Note: every value here is a machine-learned estimate of the named method's result; none was calculated or measured. Some random noise has been added.

Within the estimated HSE06 approximation, the E<sub>bind</sub> (neutral defects, isolated defects minus complex) for a complex of Ga on the Ge site and Cr in an interstitial position in rutile GeO<sub>2</sub> takes the value 3.8 eV.
For the O–Si complex (O_S–Si_S) in 2H-tungsten disulfide (#194), the estimated HSE06 binding energy (positive if they attract) (between neutral defects) is about 0.0 eV.
The estimated HSE06 data give the association energy (energy cost of separating the pair) for neutral pair from neutral constituents for a silicon vacancy defect paired with arsenic substituting for hafnium in hafnon (HfSiO4) as 4.7 eV.
Q: What is the estimated HSE06 binding energy of the complex for neutral defects (energy cost of separating the pair) for a Bi–Ge defect pair (Bi_N–Ge_Al) in wurtzite aluminium nitride (#186)? A: 0.55 eV.
Within the estimated HSE06 approximation, the binding energy (neutral pair from neutral constituents, isolated defects minus complex) for the ($\mathrm{Se_{O}}$ + $\mathrm{O_{i}}$) complex in tetragonal germanium dioxide takes the value 1.9 eV.
With estimated HSE06, the binding energy (neutral pair from neutral constituents, positive = bound) for Se on O's site next to interstitial Pd in ceria (CeO2) (Fm-3m) is 0.55 eV.
System: a pair made of scandium at an interstitial site and copper at an interstitial site in ZnO; functional: estimated HSE06; pair binding energy (neutral pair from neutral constituents, positive = bound): 0.7 eV.
In the estimated HSE06 description of the vacancy–Ti complex (V$_{\mathrm{Sb}}$–Ti$_{\mathrm{i}}$) in zinc-blende gallium antimonide, the pairing energy (> 0 is attractive) for neutral defects is about 1.9 eV.
Note that the estimated HSE06 pair binding energy (energy released on pairing) for neutral pair from neutral constituents for a defect pair of a Ga-for-Ce substitution and B in an interstitial position in ceria (CeO2) is 2.8 eV.
For a system consisting of a complex of a F atom occupying an O lattice site and a Sb atom occupying an O lattice site in theta-Al2O3, the estimated HSE06 binding energy (positive if they attract) (between neutral defects) is 2.4 eV.
Question: For the Mnᵢ-Niᵢ associate in 4H-SiC, what is the binding energy E_b (neutral defects, energy cost of separating the pair) in estimated HSE06? Answer: 1.49 eV.
